Machine-learning estimates for known or invented materials (not calculations):

Ca2RhSe2 (space group #99); ML-r2SCAN; reflectance (450 nm) 23.1 %
Cr5CsS4 (space group I4/m); ML-r2SCAN; reflectance (450 nm) 29.1 %
LaIr2TiGe (space group #129); ML-r2SCAN; reflectance (450 nm) 48.7 %
MnFe4Re3Ni2Ru2O18 (space group #1); ML-r2SCAN+U; reflectance (450 nm) 26.3 %